Estimated by a model fitted to DFT

Formula	Method	Remark	Result
YNi2(111) [Fd-3m]/VB(010) [Cmcm] stack	ML-estimated r2SCAN+rVV10	-	separation work 3.65 J/m^2
Pm-3m SrTl(110) on Pm-3m RbGeI3(110)	ML-estimated r2SCAN+rVV10	this method failed a lab check: work of separation	separation work 0.73 J/m^2
Ni3P(100) [I-4]/LiI(110) [Fm-3m] stack	ML-estimated r2SCAN+rVV10	this method failed a lab check: work of separation	separation work 0.82 J/m^2
V2GaC(10-10) [P6_3/mmc]/Na(100) [Im-3m] stack	ML-estimated r2SCAN+rVV10	-	separation work 0.9 J/m^2
YIr2(111) [Fd-3m]/Pt2Te3(0001) [R-3m] stack	ML-estimated r2SCAN+rVV10	-	separation work 2.04 J/m^2
monazite-structured LaPO4(010)/Pb(001) interface	ML-estimated r2SCAN+rVV10	this method failed a lab check: a work of adhesion's change between two substrates	ideal work of separation (W_sep) 0.33 J/m^2
R-3m RbLuSe2(10-14) on P-62m SrAs(10-10)	ML-estimated r2SCAN+rVV10	-	separation work 0.63 J/m^2
Fm-3m Pt(111) on P42/mnm NiF2(101)	ML-estimated r2SCAN+rVV10	this method failed a lab check: work of separation	separation work 0.93 J/m^2
Pa-3 RuTe2(110) on P-62m NaO(10-10)	ML-estimated r2SCAN+rVV10	-	separation work 1.1 J/m^2
I4/mmm Na2HgO2(110) on P-4m2 HgCdTe2(100) [zincblende (110)]	ML-estimated r2SCAN+rVV10	-	separation work 0.42 J/m^2
PtSi(101) [Pnma]/TaAs2(20-1) [C2/m] stack	ML-estimated r2SCAN+rVV10	-	separation work 2.1 J/m^2
CuSe2(101) [Pnnm]/CoPt(001) [P4/mmm] stack	ML-estimated r2SCAN+rVV10	-	separation work 2.75 J/m^2
AgBr(100) [Fm-3m]/RbN3(001) [I4/mcm] stack	ML-estimated r2SCAN+rVV10	-	separation work 0.23 J/m^2
Pm-3m YbIn(110) on F-43m InSb(110)	ML-estimated r2SCAN+rVV10	this method failed a lab check: work of separation	separation work 1.32 J/m^2
MgF2(101) [P4_2/mnm]/Ge(100) [Fd-3m] stack	ML-estimated r2SCAN+rVV10	-	separation work 0.45 J/m^2
Ce(111) on Li3PO4(010) (lithiophosphate structure)	ML-estimated r2SCAN+rVV10	this method failed a lab check: a work of adhesion's change between two substrates	ideal work of separation (W_sep) 0.82 J/m^2
Pnma SnS(100) on F-43m ZnS(111)B	ML-estimated r2SCAN+rVV10	-	separation work 0.48 J/m^2
Cmcm Pd3Te2(010) on I-42d CuInSe2(110)	ML-estimated r2SCAN+rVV10	this method failed a lab check: work of separation	separation work 0.93 J/m^2
BaCu2Se2(001) [Pnma]/RbDyO2(10-14) [R-3m] stack	ML-estimated r2SCAN+rVV10	-	separation work 0.89 J/m^2
Ti3InN(100) [Pm-3m]/ZrGe2(010) [Cmcm] stack	ML-estimated r2SCAN+rVV10	-	separation work 3.3 J/m^2
Ca(100) [Fm-3m]/Ta2C(0001) [P-3m1] stack	ML-estimated r2SCAN+rVV10	-	separation work 2.08 J/m^2
Ni2Ge(100) [Pnma]/IrGe(001) [Pnma] stack	ML-estimated r2SCAN+rVV10	-	separation work 2.64 J/m^2
LaPb3(100) [Pm-3m]/Pd3Te2(010) [Cmcm] stack	ML-estimated r2SCAN+rVV10	-	separation work 1.86 J/m^2
Zn(10-10) [P6_3/mmc]/SrPd5(0001) [P6/mmm] stack	ML-estimated r2SCAN+rVV10	-	separation work 3.46 J/m^2
AuSn(0001) [P6_3/mmc]/Nb3B4(001) [Immm] stack	ML-estimated r2SCAN+rVV10	-	separation work 3.15 J/m^2
HfO2(100) (polar orthorhombic hafnia type)/Na(110) interface	ML-estimated r2SCAN+rVV10	this method failed a lab check: a work of adhesion's change between two substrates	ideal work of separation (W_sep) 0.9 J/m^2
Ru7B3(0001) [P6_3mc]/LuIr2(100) [Fd-3m] stack	ML-estimated r2SCAN+rVV10	-	separation work 4.12 J/m^2
Al(100) [Fm-3m]/MnSe(100) [Fm-3m] stack	ML-estimated r2SCAN+rVV10	this method failed a lab check: work of separation	separation work 0.99 J/m^2
PbS(111) [Fm-3m]/MgF2(101) [P4_2/mnm] stack	ML-estimated r2SCAN+rVV10	-	separation work 0.23 J/m^2
Ba2Nb5O9(001) [P4/mmm]/CoAl(110) [Pm-3m] stack	ML-estimated r2SCAN+rVV10	-	separation work 2 J/m^2
Re(0001) on Li2CO3(001) (zabuyelite structure)	ML-estimated r2SCAN+rVV10	this method failed a lab check: a work of adhesion's change between two substrates	ideal work of separation (W_sep) 0.42 J/m^2
V3B4(001) [Immm]/Ba2BiSbO6(10-14) [R-3] stack	ML-estimated r2SCAN+rVV10	this method failed a lab check: work of separation	separation work 2.93 J/m^2